Approximate values from a learned model for known or invented materials (not first-principles results):

ZrPd3 on AlGaN2(0001) by ML-r2SCAN with HSE06 band edges (remark: this method failed a lab check) => Schottky barrier height for electrons 1.96 eV
film of PdSb₂ on GaN(0001̄) by ML-r2SCAN with HSE06 band edges (remark: this method failed a lab check) => Schottky barrier height for electrons 1.73 eV